Estimated by a model fitted to DFT

| Compound | Method | Remark | Result |
|---|---|---|---|
| Pm-3m cobalt aluminide (100)/Pnma ZrPtGe(101) stack | estimated r2SCAN+rVV10 | - | separation work 4.83 J/m² |
| Pm-3n Mo3Ga(100)/Pnnm Ti2Se(100) stack | estimated r2SCAN+rVV10 | - | separation work 3.64 J/m² |
| I-42m V3S(101)/P42/mnm molybdenum dioxide (100) stack | estimated r2SCAN+rVV10 | - | separation work 3.02 J/m² |
| I4/m Nb5Se4(110) on Pnma PdGe(101) | estimated r2SCAN+rVV10 | - | separation work 1.37 J/m² |
| P6322 nickel nitride (0001)/P63/mmc SrAgP(10-10) stack | estimated r2SCAN+rVV10 | this method failed a lab check: work of separation | separation work 2.01 J/m² |
| P63/mmc holmium(10-10)/Pm-3m ZrRu(110) stack | estimated r2SCAN+rVV10 | - | separation work 3.27 J/m² |
| barium(110)/Al-terminated Ti2AlC(0001) | estimated r2SCAN+rVV10 | this method has passed no lab check, and failed one on pairs that react | ideal work of separation (W_sep) 1.49 J/m² |
| Fd-3m Si(100) on Ima2 Ba2In2O5(100) | estimated r2SCAN+rVV10 | - | separation work 2.73 J/m² |
| rhodium(111)/barium tungstate (101) | estimated r2SCAN+rVV10 | this method failed a lab check: a work of adhesion's change between two substrates | ideal work of separation (W_sep) 0.74 J/m² |
| I4/m Ti4O5(101)/P63/mmc magnesium(10-11) stack | estimated r2SCAN+rVV10 | - | separation work 2.01 J/m² |
| hafnium(0001)/barium oxide (110) | estimated r2SCAN+rVV10 | this method failed a lab check: a work of adhesion's change between two substrates | ideal work of separation (W_sep) 2.11 J/m² |
| Fm-3m Ir(111) on R-3c GaF3(01-12) | estimated r2SCAN+rVV10 | this method failed a lab check: work of separation | separation work 0.68 J/m² |